Properties predicted by machine learning for materials that may not exist:

Crystal & Symmetry & Method & Mean electron mass [m_e] \\
\hline
C17H16O4Hf2 & C2/c & ML-r2SCAN+rVV10 & 6.0 \\